Rough figures, taken from calculations and perturbed at random

Task: estimate the approximate DFT (r2SCAN) result for Zn migration by the vacancy mechanism in TaC in Fm-3m (rock-salt, on Ta's site, paired with a vacancy of Ta) (remark: The lowest form has the vacancy as far from the guest as the definition allows, so they may repel, and be kept together only by the definition).
Answer: migration energy (Em) for three-dimensional transport 4.92 eV